Machine-learning estimates, not calculations

{"formula": "cubic ZnS", "case": "substitutional Cl on the S site with the Mo_Zn substitutional defect as its nearest neighbour", "xc": "ML-estimated HSE06", "pair binding energy at total charge 0 [eV]": 0.94}
{"formula": "wurtzite GaN", "sg": "P63mc", "case": "S_N-V_Ga complex", "xc": "surrogate HSE06", "reaction energy gain for S_N(+1) + v_Ga(0) → S_N–v_Ga(+1) [eV]": 1.83}
{"formula": "cubic BAs", "sg": "F-43m", "case": "S-on-As substitution directly beside the Si-on-As substitution", "xc": "surrogate HSE06", "equilibrium binding energy at mid-gap [eV]": 0.47}
{"formula": "germanium", "case": "Bi_Ge-N_i pair", "xc": "ML-predicted HSE06", "binding energy (positive if they attract) (Bi_Ge(+1) + N_i(-1) → Bi_Ge–N_i(0)) [eV]": 0.75}
{"formula": "wurtzite ZnO", "sg": "P63mc", "case": "Be on Zn's site next to Mg on Zn's site", "xc": "ML-HSE06", "energy lowering upon pairing, Be_Zn(0) + Mg_Zn(0) → Be_Zn–Mg_Zn(0) [eV]": -0.01}
{"formula": "m-ZrO2", "case": "O_i defect and substitutional Sc on the Zr site side by side", "xc": "estimated HSE06", "pair binding energy for a Fermi level at mid-gap [eV]": -0.07}
{"formula": "4H-SiC", "sg": "P63mc", "case": "substitutional O on the C site in the first coordination shell of one Mo atom in place of a host C atom", "xc": "ML-HSE06", "fixed-charge binding energy (q = +2) [eV]": 0.71}
{"formula": "rutile SnO2", "case": "Cd on Sn's site next to Sr on Sn's site", "xc": "surrogate HSE06", "binding energy (positive if they attract) (between neutral defects) [eV]": 1.42}
{"formula": "monoclinic HfO2", "sg": "P21/c", "case": "Y_Hf-Co_i pair", "xc": "ML-predicted HSE06", "binding energy with pair and constituents neutral [eV]": 4.06}
{"formula": "β-Ga2O3", "case": "nearest-neighbour pair of Ca at a site normally held by Ga and a single Fe interstitial", "xc": "ML-predicted HSE06", "complex binding energy for total charge -1 [eV]": 0.29}
{"formula": "α-quartz SiO2", "case": "As_Si-Na_i complex", "xc": "ML-HSE06", "pair binding energy at total charge -2 [eV]": 0.82}
{"formula": "bixbyite Y2O3", "case": "complex of an extra, interstitial Cl atom and a F interstitial", "xc": "ML-estimated HSE06", "binding energy (Fermi level at the conduction band's bottom) [eV]": 0.1}
{"formula": "HfSiO4", "sg": "I41/amd", "case": "Be on Si's site next to Nb on Hf's site", "xc": "surrogate HSE06", "binding energy (positive if they attract) (Be_Si(-2) + Nb_Hf(0) → Be_Si–Nb_Hf(-2)) [eV]": 0.26}
{"formula": "crystalline InGaZnO4, with Ga and Zn ordered in rows", "case": "Be on Zn's site next to Si on Zn's site", "xc": "ML-HSE06", "binding energy (positive if they attract) (Fermi level at mid-gap) [eV]": 0.15}
{"formula": "elemental silicon", "case": "complex formed by platinum at a substitutional site and vanadium at a substitutional site", "xc": "surrogate hybrid DFT (HSE06)", "binding energy (positive if they attract) (Pt_Si(0) + vanadium_Si(+1) → Pt_Si–vanadium_Si(+1)) [eV]": 0.88}
{"formula": "SiGe, ordered as zinc blende (the real alloy is random)", "case": "complex of Sc at a site normally held by Si and Sb at a site normally held by Si at nearest-neighbour separation", "xc": "estimated HSE06", "binding energy with the Fermi level at mid-gap [eV]": 0.22}
{"formula": "wurtzite AlN", "case": "Zr on Al's site next to interstitial Be", "xc": "ML-HSE06", "reaction energy gain for Zr_Al(0) + Be_i(0) → Zr_Al–Be_i(0) [eV]": 1.05}
{"formula": "bixbyite In2O3", "sg": "Ia-3", "case": "Y on In's site next to a vacancy of In", "xc": "ML-estimated HSE06", "reaction energy gain for Y_In(0) + v_In(+2) → Y_In–v_In(+2) [eV]": 0.37}
{"formula": "α-Al2O3", "sg": "R-3c", "case": "H at an interstitial site directly beside one Mn atom in an interstitial position", "xc": "ML-estimated HSE06", "binding energy (positive if they attract) (H_i(+1) + Mn_i(+3) → H_i–Mn_i(+4)) [eV]": -0.79}
{"formula": "zircon, ZrSiO4", "case": "copper at a silicon site next to indium substituting for silicon", "xc": "estimated HSE06", "binding energy associated with Cu_Si(-3) + In_Si(-1) → Cu_Si–In_Si(-4) [eV]": -0.81}
{"formula": "rutile GeO2", "case": "Be on Ge's site next to N on O's site", "xc": "ML-predicted HSE06", "binding energy for Be_Ge(+1) + N_O(0) → Be_Ge–N_O(+1) [eV]": 2.63}